Estimates, from a fitted model

Columns: ML-estimated band gap [eV]; ML-estimated coefficient of thermal conductivity [W/(m K)]; ML-estimated Debye temperature [K]
Hg3ZnTe3Cl8 is 2.83 0.401 135
Cs2B7H5Se14 is 2.95 2.02 156
Sc2Sn0.8Ge0.2S4 is 1.67 1.46 329
HgCuAsS3 is 1.54 0.69 207
Co0.98Si0.02O is 3.04 9.4 507
Lu2BeS4 is 3.07 2.97 284
Cs0.4K0.6Ge5BO12 is 4.79 2.38 431
Cu1.6Ga0.4ZnSnS4 is 1.53 2.33 302
Na0.1Cs0.9ScTe2 is 1.57 0.95 174
BaRb2Ta2S11 is 2.21 0.79 191
Zn6Ca6SiAs6O5 is 1.74 1.94 323
GaAs0.95N0.05 is 1.21 14.0 345
Ba0.23Sr0.77TiO3 is 3.34 4.56 489
Si0.6Ge0.4S2 is 3.55 3.70 284
Tb5As2Se9Cl3 is 1.64 0.94 213
Ca3.14Ho0.86Bi3 is 0.29 1.15 195